Estimates, from a fitted model

For each compound: ML-estimated thermal conductivity [W/(m K)]; ML-estimated melting point [K]
Br6C6, 2.7 574
KN4O12Sm, 1.4 678
Ba2In13Co4, 18 983
PSbSr3, 1.4 1706
Au3P7Sn, 3.1 1093
RbSe, 0.8 883
Cu0.45Ag0.5In0.48Y0.52Te2 (space group I-42d), 0.78 1105
DyMg2Si2, 17 1592
Al2P6Sr5, 1.7 1642
ZrAlSn, 18 1706
O3ScYb, 4.3 2579
barium thioaluminate (BaAl2S4), 2.0 1621
Cl3CsNa2, 1.3 906
Br13K5Pt2, 0.62 740
NdP2Sc2, 12 2106
BAs0.56P0.44, 250 2100
As3PrZn3, 2.2 1391
YSiAs, 11 1777
Cs0.4Rb0.6I, 0.9 853
BaNi2Se3, 1.6 1350
NaCs2I3, 0.56 801
lutetium(III) bromide (LuBr3), 1.5 1227
CdKSb, 1.6 1027
Hg0.8In1.68Ga0.42Ag0.1Te4, 0.70 951
Nd3O12Y5, 4.3 2451
DyYO3, 3.7 2511
Nd0.9Ce0.1P, 2.2 2345
DyGeTe3, 1.0 1221
Bi0.4As0.6, 5.9 770
Bi2Cd2Eu, 1.6 904
Bi2OsZr6, 10 2025
Ti0.907Zr0.1S2 (space group P-3m1), 4.6 1397